CdZnSe2 in R3m, F on Se's site, in the growth that favours it most | ML-r2SCAN+rVV10 with HSE06 band edges (remark: further charges may be stable) | defect formation enthalpy with the Fermi energy at midgap 0.82 eV
AgLiRuF6 in C2/c | ML-r2SCAN meta-GGA | hole effective mass 8.5 m0
Al2BN3 in C2, B migration by the vacancy mechanism, charge: 3, path: the easiest | ML-HSE06 on a learned potential's paths | barrier height for migration 2.41 eV
LaSe contact on 6H-SiC(0001) | ML-r2SCAN with HSE06 band edges (remark: this method failed a lab check) | n-type Schottky barrier height 0.72 eV
Ge2Sb2Te5(0001) (P-3m1) on top of ScTaO4(11-1) (P2/c) | ML-r2SCAN+rVV10 (remark: this method failed a lab check) | W_sep 0.33 J m-2
Al0.625Ga0.375As0.125P0.875/Ga0.625Al0.375P on In0.4375Ga0.5625P(001) | ML-HSE06 + SOC (remark: this method failed a lab check) | valence band step from the second layer to the first layer -0.11 eV
IrPt in P6_3/mmc, (0001) face | ML-r2SCAN+rVV10 | work function φ 5.67 eV
V(100) (Im-3m)/CaHCl(001) (P4/nmm) contact | ML-r2SCAN+rVV10 with HSE06 band edges (remark: this method failed a lab check) | n-type Schottky barrier height 0.93 eV
Ta12O11 in P4/mmm | ML-r2SCAN meta-GGA | bulk modulus K 277 GPa
ZrTa8Mn2InSe19 in P-1 | ML-HSE06 hybrid DFT | estimated E_g 0.00 eV
GaRh3O6 in Pc, interstitial O | ML-DD-RSH-CAM (remark: further charges may be stable) | trap level E_t − E_v (+/0) 0.59 eV
amorphous Pr0.6Th0.4O1.03N0.44 on 4H-SiC | ML-r2SCAN with hybrid band edges (remark: a learned potential made the glass; this method failed a lab check; 4f levels left out) | ΔE_c (insulator relative to the semiconductor) -0.22 eV